ML-r²SCAN+rVV10 predicts that As3GeLa8Sb4 (space group R-3m) has a minimum unscreened ħω_p over polarizations of 2.3 eV.
ML-r²SCAN gives BCo4Pr (space group P6/mmm) a λ × ρ_0 of 18 ×10⁻¹⁶ Ω m².
ML-r²SCAN gives RuWYGe (space group F-43m) a ⟨ε_2^inter⟩ (800–2500 nm) of 22.
ML-r²SCAN gives Au6Pt2Y (space group P4/mmm) a Debye temperature θ_D of 155 K.
ML-r²SCAN gives AgLa2Se (space group Cmcm) a B/G of 2.8.
ML-r²SCAN predicts that Be3RaO4 (space group P4/mmm) has an estimated rate of change of the minimum vertical gap with the natural logarithm of volume of -4.6 eV.
ML-r²SCAN predicts that Cd3Cu4Ge2S4Te6 (space group P-1) has a summed IR intensity ΣI_IR of 2764 km/mol.
ML-r²SCAN shifted to the HSE06 gap predicts that Ba2BiIrO6 (space group P-1) has an ideal solar conversion efficiency of a 0.5 micron thick PV cell without phonon-assisted absorption of 29 %.
ML-r²SCAN+rVV10 gives C10H18O4S2 (space group P21/c) an energy spacing of the two uppermost valence bands of 0.00 eV.
ML-r²SCAN predicts that B12CuIr4Mn2Ti10 (space group Immm) has a width of the magnon spectrum of 256 meV.
ML-r²SCAN with HSE06 band edges predicts that N at the O position (N_O) in O8ScSe2V (space group P21/c) (growth conditions most conducive to defect formation) (remark: further charges may be stable) has a formation energy at the VBM for charge state +2 of 2.8 eV.
ML-r²SCAN+U gives Ca3MnO4 (space group Pm-3m) a volume per atom of 13 Å³/atom.